Estimated by a model fitted to DFT

Mg replacing an Al atom next to a Mn_i interstitial in wurtzite AlN [P63mc] was studied in ML-HSE06 (remark: shallow levels aren't counted), where its E(+1/0) − E_VBM equals 2.67 eV. Within estimated HSE06, the Sr-on-Hf substitution and K occupying one Hf site side by side in polar orthorhombic HfO2 (remark: shallow levels aren't counted) is found to have a ε(-3/-5) − E_V of 2.22 eV. Within ML-predicted HSE06, the first-neighbour pair formed by the K interstitial and Te occupying one F site in fluorite CaF2 (remark: shallow levels aren't counted) is found to have a thermodynamic charge transition level (+3/+2) from the valence band of 1.92 eV. The nearest-neighbour configuration of the O-on-C substitution and Ti on the Si sublattice in 3C-SiC was studied in estimated HSE06 (remark: shallow levels aren't counted), where its ε(+2/+1) referenced to the valence band edge equals 1.71 eV. Within ML-predicted HSE06, a complex of silver at a cadmium site and substitutional nickel on the cadmium sublattice in zinc-blende CdTe (remark: shallow levels aren't counted) is found to have a transition level above valence band (0/-1) of 0.19 eV. A complex of Na replacing a C atom and interstitial H in C [Fd-3m] was studied in ML-estimated HSE06 (remark: shallow levels aren't counted), where its +1/0 charge-state transition energy above the VBM equals 0.93 eV. Within estimated HSE06, the first-neighbour pair formed by a single N vacancy and one Ni atom in an interstitial position in wurtzite GaN [P63mc] (remark: shallow levels aren't counted) is found to have a location of ε(+1/0) above the valence band edge of 2.52 eV. The I_O-F_i complex in anatase TiO2 was studied in ML-estimated HSE06 (remark: shallow levels aren't counted), where its location of ε(+2/0) above the valence band edge equals 1.47 eV.